# A fitted model's guesses for materials that may not exist

Q: What does ML-r2SCAN+rVV10 give for tetragonal CsAl7O2N6 (space group #119)?
A: The electron effective mass m* is 0.5 m0.

Q: What does ML-r2SCAN+rVV10 give for triclinic PbTe23S12O84 (space group #1)?
A: The electron effective mass m* is 5 m0.

Task: estimate the ML-r2SCAN+rVV10 result for monoclinic H24C8SeS2N16 (space group #15).
Answer: electron effective mass m* 5 m0

Task: estimate the ML-r²SCAN result for monoclinic Na4AlSbO6 (space group #5).
Answer: electron effective mass m* 0.4 m0

Task: estimate the ML-r²SCAN result for TlVTiO6 (space group P312).
Answer: electron effective mass m* 1.0 m0

Q: What does ML-r2SCAN+U+rVV10 give for tetragonal Bi2RhVCl6 (space group #121)?
A: The electron effective mass m* is 1.4 m0.

Task: estimate the ML-r²SCAN result for orthorhombic Pb3Ho2Si3S12 (space group #26).
Answer: electron effective mass m* 1.2 m0

Q: What does ML-r²SCAN give for trigonal InRhTeO6 (space group #163)?
A: The electron effective mass m* is 0.3 m0.

Q: What does ML-r2SCAN+rVV10 give for monoclinic CeTl9P3Br25 (space group #9)?
A: The electron effective mass m* is 14 m0.

Task: estimate the ML-r2SCAN+rVV10 result for orthorhombic LiCs2ScCl6 (space group #62).
Answer: electron effective mass m* 7 m0

Q: What does ML-r2SCAN+rVV10 give for orthorhombic Cs2SrSnBr6 (space group #63)?
A: The electron effective mass m* is 0.6 m0.

Q: What does ML-r²SCAN give for MgAl2SiAs4 (space group I-42m)?
A: The electron effective mass m* is 0.3 m0.

Q: What does ML-r2SCAN+U give for MgF2 (space group Pbcn)?
A: The electron effective mass m* is 0.5 m0.

Task: estimate the ML-r²SCAN result for monoclinic Cs2YF5 (space group #15).
Answer: electron effective mass m* 0.5 m0

Q: What does ML-r²SCAN give for trigonal FrRb2Cd3Ir3F18 (space group #149)?
A: The electron effective mass m* is 0.7 m0.

Task: estimate the ML-r2SCAN+rVV10 result for triclinic P2N7H12Cl (space group #2).
Answer: electron effective mass m* 0.5 m0